Estimates from a network trained on simulations (not first-principles results):

According to ML-r2SCAN+rVV10, 1L SnS supported on Pb(111) has a Wad (unrelaxed) of 0.47 J/m^2.
At the ML-r2SCAN with HSE06 band edges level, the Mg_Si defect in Ag₂MgSiSe₄ (space group #121) (at the chemical potential limit most favorable to the defect) (remark: further charges may be stable) shows an E_form (EF at midgap) of 1.29 eV.